Surrogate-model predictions

surrogate r2SCAN+rVV10 predicts that a tetragonal TiAlN2(001) [rock salt (100)]/TiSi2(001) (Fddd) stack has a work of separation of 2.69 J/m².

surrogate r2SCAN+rVV10 gives an orthorhombic OsP2(101)/2H-AgAlO2(10-10) stack a work of separation of 1.24 J/m².